{"formula": "amorphous W72Si28", "xc": "ML-r²SCAN", "remark": "a learned potential made the glass", "formation energy E_f [eV atom⁻¹]": 0.18}
{"formula": "melt-quenched amorphous Co0.66Nb0.21Zr0.07B0.06", "xc": "ML-r²SCAN", "remark": "a learned potential made the glass", "formation energy E_f [eV atom⁻¹]": 0.01}
{"formula": "amorphous Co46B36Al18", "xc": "ML-r²SCAN", "remark": "a learned potential made the glass", "formation energy E_f [eV atom⁻¹]": -0.14}
{"formula": "glassy silicon lanthanum oxynitride (La/(Si+La) = 0.34, N/(N+O) = 0.43)", "xc": "ML-r²SCAN+rVV10", "remark": "a learned potential made the glass", "formation energy E_f [eV atom⁻¹]": -2.42}
{"formula": "amorphous As16Ge46Te38", "xc": "ML-r²SCAN+rVV10", "remark": "a learned potential made the glass", "formation energy E_f [eV atom⁻¹]": 0.09}
{"formula": "amorphous Zr80La10Ta10 oxide", "xc": "ML-r²SCAN+rVV10", "remark": "a learned potential made the glass", "formation energy E_f [eV atom⁻¹]": -3.63}
{"formula": "glassy As0.45Se0.31S0.14Ge0.1", "xc": "ML-r²SCAN+rVV10", "remark": "a learned potential made the glass", "formation energy E_f [eV atom⁻¹]": -0.05}
{"formula": "glassy O0.77Zr0.23", "xc": "ML-r²SCAN", "remark": "a learned potential made the glass", "formation energy E_f [eV atom⁻¹]": -3.36}